crystal; space group; case; method; remark; result
crystalline Pb3VC4/amorphous HfO2 stack, with 4.5 interfacial O atoms per nm²; -; -; ML-r²SCAN; "a learned potential made the glass; this method failed a lab check"; effective work function 4.32 eV
Cu2SnF8; C2/m; -; ML-r²SCAN; -; effective mass of electrons 8.9 m_e
FrUSbO6; Imma, orthorhombic; -; ML-r²SCAN; without LO-TO splitting; highest optical phonon frequency at Γ 832 cm^-1
Ac3PrH6Br6; P2; -; ML-r²SCAN+rVV10; -; effective mass of electrons 1.59 m_e
InAlAs (62.5% In)/InAlAs (87.5% In) heterostructure on GaP(001); -; -; ML-HSE06 + SOC; this method failed a lab check; valence band offset Ev(In0.625Al0.375As) − Ev(In0.875Al0.125As) -0.19 eV
NiAl(110) bonded to GeO2(0001) (quartz structure); -; -; ML-r²SCAN+rVV10 with HSE06 band edges; -; n-type Schottky barrier 0.53 eV
amorphous Si46P32Co13La9 oxide; -; -; ML-r²SCAN with HSE06's shift; "a learned potential made the glass; this method failed a lab check"; predicted E_Tauc 5.23 eV
Ag2CdCl4; P2/m, monoclinic; -; ML-r²SCAN+U and HSE06; -; static dielectric constant ε0 8.4
Ca5Se4; C2/m, monoclinic; paired Se-on-Ca and Ca-on-Se antisites, charge: 0; ML-r²SCAN; -; energy required to interchange two atoms on nearby lattice sites 6.04 eV
CsNa2GaS5; C2/m, monoclinic; -; ML-r²SCAN+rVV10; -; isotopically pure average lattice thermal conductivity at room temperature (r2SCAN, BTE) 0.82 W/(m K)
Mn3Au7O13Cl; F-43c; -; ML-HSE06; -; ion-clamped dielectric constant 5.90
ordered Mg0.5Hg0.5Se; R3m, rhombohedral; (11-20) surface; ML-r²SCAN; -; VBM depth below vacuum 5.87 eV
Sb54Ag5Se41 glass; -; -; ML-r²SCAN with HSE06's shift; "a learned potential made the glass; this method failed a lab check"; predicted E_Tauc 0.56 eV
ZrRuO4; P2/m, monoclinic; neutral V_O center, O-rich chemical potentials; ML-r²SCAN; -; ΔEf 3.87 eV
ordered NdSi1.5Sn0.5Se3; C2, monoclinic; -; ML-r²SCAN; -; static dielectric constant ε0 21.9
monolayer SnS2 on Sb(0001); -; -; ML-r²SCAN+rVV10; -; unrelaxed work of separation W_sep 0.28 J/m2
Sr4TeP12Se9S3; P2_1, monoclinic; at T = 300 K; ML-r²SCAN+rVV10; -; κL (isotopically pure) 0.45 W/(m K)
BaCdZn; C2/m, monoclinic; -; ML-r²SCAN; -; bulk resistivity at room temperature 71 μΩ·cm
Ba2MoSiAs; P2_1/m, monoclinic; -; ML-r²SCAN+rVV10; -; intraband plasma frequency 1.97 eV
Cd(0001)/monolayer HfSe2 junction; -; -; ML-r²SCAN+rVV10; -; unrelaxed work of separation W_sep 0.52 J/m2
ordered AgGa0.5In0.5O2; P-3m1, trigonal; -; ML-r²SCAN+U; -; effective mass of electrons 0.34 m_e
SnSbO(AlO3); P4_12_12, tetragonal; -; ML-r²SCAN+U; -; predicted energy band gap 2.49 eV
Sb43Ge16Se32Te9 glass; -; -; ML-r²SCAN+rVV10; a learned potential made the glass; Young's modulus (Y) 25.7 GPa
Na6Ni3MnSb2O12; P2; -; ML-r²SCAN+U; -; K0 115 GPa
InP0.5625Sb0.4375/InAs0.375P0.625 on InAs(110); -; -; ML-HSE06 + SOC; this method failed a lab check; conduction band offset Ec(InAs0.375P0.625) − Ec(InP0.5625Sb0.4375) -0.32 eV
TiO2 (titanium dioxide); P-1, triclinic; (010) surface, from the bulk band edges; ML-r²SCAN+rVV10; -; VBM depth below vacuum 7.89 eV
ZnAl2SiO6; C2/c, monoclinic; at T = 300 K; ML-r²SCAN; -; κL (isotopically pure) 4.5 W/(m K)
V2OF8; P-1, triclinic; (011) surface, from the bulk band edges; ML-HSE06; -; VBM depth below vacuum 11.38 eV
Sb in Ti at 650 K; -; -; ML-r²SCAN; -; GB segregation free energy -0.31 eV
YC3N5; Cm, monoclinic; (001) surface; ML-r²SCAN; -; VBM depth below vacuum 6.58 eV
RbCo5S8; C2/m, monoclinic; -; ML-r²SCAN; -; effective mass of electrons 2.08 m_e
Zr2Sc4Si4Ni5Ir; P1, triclinic; -; ML-r²SCAN; -; bulk resistivity at room temperature 91 μΩ·cm